ML estimates for materials that may not exist (not calculations).

non-crystalline Si₀.₆₆Ti₀.₃₄O₂ by ML-r2SCAN with HSE06's shift (remark: a learned potential made the glass; this method failed a lab check) => estimated Tauc gap 4.77 eV
Al₂GeS₄(0001) surface [P3̄m1], from the bulk band edges by ML-HSE => IP 5.38 eV